Estimates, from a fitted model

Thanks — so Mn$_{0.02}$Ta$_{1.98}$N$_{0.86}$ has an ML-estimated C_13 of 220 gigapascals, right?